Rough figures, taken from calculations and perturbed at random

{"formula": "2H-MoS2", "sg": "P63/mmc", "case": "Nb on Mo's site next to Se on S's site", "xc": "approximate HSE", "Eb (Nb_Mo¹⁻ + Se_S⁰ → (Nb_Mo-Se_S)¹⁻, energy released on pairing) [eV]": 0.18}
{"formula": "indium gallium zinc oxide", "sg": "P2/m, no. 10", "case": "Al_Zn–Si_Ga center, long-range-ordered alloy", "xc": "approximate HSE", "Eb (Al_Zn¹⁺ + Si_Ga¹⁺ → (Al_Zn-Si_Ga)²⁺, energy released on pairing) [eV]": -0.21}
{"formula": "2H-WS2", "sg": "P63/mmc", "case": "vacancy of S next to a vacancy of S", "xc": "approximate HSE", "Eb (V_S⁰ + V_S⁰ → (V_S-V_S)⁰, energy released on pairing) [eV]": 0.06}
{"formula": "bixbyite diindium trioxide", "sg": "Ia-3, no. 206", "case": "W_In–V_In center", "xc": "approximate HSE", "Eb (neutral defects, energy released on pairing) [eV]": 5.72}
{"formula": "monoclinic zirconium(IV) oxide", "case": "F_O–N_O center", "xc": "approximate HSE", "Eb (F_O¹⁺ + N_O²⁺ → (F_O-N_O)³⁺, energy released on pairing) [eV]": -0.3}
{"formula": "alpha-quartz silicon(IV) oxide", "sg": "P3221, no. 154", "case": "C_Si–C_Si center", "xc": "approximate HSE", "remark": "C_Si–C_Si(0) may not be converged", "Eb (C_Si⁰ + C_Si⁰ → (C_Si-C_Si)⁰, energy released on pairing) [eV]": -0.28}
{"formula": "alpha-Al2O3", "sg": "R-3c", "case": "Ga on Al's site next to N on O's site", "xc": "approximate HSE", "Eb (Ga_Al⁰ + N_O⁰ → (Ga_Al-N_O)⁰, energy released on pairing) [eV]": 0.06}
{"formula": "elemental silicon", "case": "C_Si–Co_i center", "xc": "approximate HSE", "Eb (neutral defects, energy released on pairing) [eV]": 0.57}
{"formula": "aluminium nitride", "case": "C_N–Mg_Al center", "xc": "approximate HSE", "remark": "C_N–Mg_Al(+5) can rearrange into a lower defect; C_N–Mg_Al(+5) may not be converged; C_N(+5) may not be converged", "Eb (C_N⁵⁺ + Mg_Al⁰ → (C_N-Mg_Al)⁵⁺, energy released on pairing) [eV]": 3.3}
{"formula": "beta-gallium sesquioxide", "sg": "C2/m, no. 12", "case": "Cl_O–In_Ga center", "xc": "approximate HSE", "Eb (Fermi level at the conduction band minimum, energy released on pairing) [eV]": -0.03}
{"formula": "polar orthorhombic hafnium(IV) oxide", "sg": "Pca21, no. 29", "case": "N_O–Ti_Hf center", "xc": "approximate HSE", "Eb (N_O³⁺ + Ti_Hf⁰ → (N_O-Ti_Hf)³⁺, energy released on pairing) [eV]": 1.39}
{"formula": "gallium monoarsenide", "case": "B_Ga–Sn_Ga center", "xc": "approximate HSE", "Eb (neutral defects, energy released on pairing) [eV]": -0.24}